Calculated results with some random noise added

{"compound": "monoclinic HfO2", "system": "nearest-neighbour configuration of Sn at a site normally held by Hf and W at a site normally held by Hf", "method": "approximate HSE06", "reaction energy gain for Sn_Hf(0) + W_Hf(0) → Sn_Hf–W_Hf(0) [eV]": 0.36}